Machine-learning estimates, not calculations

| formula | symmetry | case | theory | result |
|---|---|---|---|---|
| hexagonal lanthanum oxide | - | gallium–vacancy defect pair (GaO–VLa) | ML-HSE06 | binding energy Eb ((Ga_{O}–V_{La})[2+] from Ga_{O}[5+] + V_{La}[3-], positive = bound) 4.8 eV |
| zinc-blende GaAs | F-43m | Ge on Ga's site next to Si on As's site | surrogate HSE06 | binding energy Eb (neutral pair from neutral constituents, positive = bound) 1.93 eV |
| cubic boron arsenide | F-43m | phosphorus–lithium defect pair (P_{B}–Li_{i}) | ML-HSE06 | binding energy Eb (Fermi level in the middle of the gap, positive = bound) -0.02 eV |
| alpha-quartz silica | - | silver–magnesium defect pair (AgSi–MgSi) | ML-HSE06 | binding energy Eb (Fermi level at the conduction band minimum, positive = bound) -2.84 eV |
| 2H-aluminum nitride | - | oxygen–manganese defect pair (O_{N}–Mn_{i}) | surrogate HSE06 | binding energy Eb ((O_{N}–Mn_{i})[3+] from O_{N}[+] + Mn_{i}[2+], positive = bound) -1.31 eV |
| cubic gallium phosphide | - | beryllium–lithium defect pair (BeGa–LiGa) | estimated HSE06 | binding energy Eb ((Be_{Ga}–Li_{Ga})[2-] from Be_{Ga}[-] + Li_{Ga}[-], positive = bound) -0.14 eV |
| InGaZnO4 | P2/m | B on Zn's site next to F on O's site, an ordered alloy | ML-HSE06 | binding energy Eb ((B_{Zn}–F_{O})[2+] from B_{Zn}[+] + F_{O}[+], positive = bound) 0.02 eV |
| diamond cubic silicon | Fd-3m | tellurium–potassium defect pair (Te_{Si}–K_{i}) | ML-predicted HSE06 | binding energy Eb (Fermi level at the conduction band minimum, positive = bound) 0.41 eV |
| ferroelectric orthorhombic hafnium oxide | - | aluminum–arsenic defect pair (AlHf–AsHf) | ML-estimated HSE06 | binding energy Eb ((Al_{Hf}–As_{Hf})[2+] from Al_{Hf}[+] + As_{Hf}[+], positive = bound) 0.48 eV |
| α-Al2O3 | R-3c | Fe on Al's site next to Sc on Al's site | estimated HSE06 | binding energy Eb (neutral pair from neutral constituents, positive = bound) 0.14 eV |
| α-gallium nitride | - | indium–vacancy defect pair (InGa–VGa) | ML-predicted HSE06 | binding energy Eb ((In_{Ga}–V_{Ga})[0] from In_{Ga}[0] + V_{Ga}[0], positive = bound) 0.11 eV |
| C-type yttrium oxide | - | silicon–zinc defect pair (SiO–ZnY) | ML-HSE06 | binding energy Eb ((Si_{O}–Zn_{Y})[3+] from Si_{O}[4+] + Zn_{Y}[-], positive = bound) 3.7 eV |